Surrogate-model predictions

crystal, theory, remark, work of separation [J/m²]
WSe2(0001) [P63/mmc] with an Al(111) [Fm-3m] overlayer, ML-estimated r²SCAN+rVV10, this method failed a lab check: work of separation, 0.37